Compound; Space group; System; Theory; Remark; Result
non-crystalline Ta24.2B6.1O69.7; -; -; ML-r2SCAN+rVV10; a learned potential made the glass; mass density ρ_m 6.7 g/cm³
film of crystalline WSrC2 on amorphous ZrO2, interfacial oxygen 2 nm⁻²; -; -; ML-r²SCAN; a learned potential made the glass; work per unit area to separate the interface without relaxation 3.2 J/m2
bismuth pentafluoride (BiF5); I4/m, No. 87; Sn-on-Bi substitution (Sn_Bi); ML-DD-RSH-CAM; further charges may be stable; (0/+) defect level above the top of the valence band 2.8 eV
CaLaPt2Zn2; Pmmm, No. 47; -; ML-r²SCAN; -; estimated E_gap 0.0 eV